InZrTaN4 (Imma) / ML-DFT (r2SCAN) / mean longitudinal polar phonon: 64 meV
Nb₂Ca₄O₉ (P3̄c1) / ML-DFT (r2SCAN) / mean longitudinal polar phonon: 75 meV
Al₂Mg₂CaN₄ (Cm) / ML-DFT (r2SCAN) / mean longitudinal polar phonon: 66 meV
AsPSe₃ (Ima2) / ML-r2SCAN+rVV10 and r2SCAN / mean longitudinal polar phonon: 23 meV
PbCa₃Te₄ (Pmmm) / ML-r2SCAN+rVV10 and r2SCAN / mean longitudinal polar phonon: 18 meV
Be₂MgS₃ (Cc) / ML-DFT (r2SCAN) / mean longitudinal polar phonon: 66 meV
Cu₂MgO₃ (P42₁2) / ML-DFT (r2SCAN) / mean longitudinal polar phonon: 64 meV
Ti₂Be₂O₇ (P2₁/c) / ML-DFT (r2SCAN) / mean longitudinal polar phonon: 95 meV
AuTb₃O₆ (P1̄) / ML-DFT (r2SCAN) / mean longitudinal polar phonon: 56 meV
Mo₂SrRaO₈ (I4̄m2) / ML-DFT (r2SCAN) / mean longitudinal polar phonon: 38 meV
MgCa₃Sr₄F₁₆ (P4/mmm) / ML-DFT (r2SCAN) / mean longitudinal polar phonon: 50 meV
ordered Ba₀.₅Ca₁.₅Ge (Pmc2₁) / ML-DFT (r2SCAN) / mean longitudinal polar phonon: 20 meV
Bi₃ThAsO₉ (P1̄) / ML-DFT (r2SCAN) / mean longitudinal polar phonon: 53 meV
Sn₄CaBaP₄ (P4₂mc) / ML-DFT (r2SCAN) / mean longitudinal polar phonon: 24 meV
Sn₄Lu₄Na₇PO₂₀ (Fd3̄m) / ML-DFT (r2SCAN) / mean longitudinal polar phonon: 58 meV
Zn₂NF (R3̄m) / ML-DFT (r2SCAN) / mean longitudinal polar phonon: 43 meV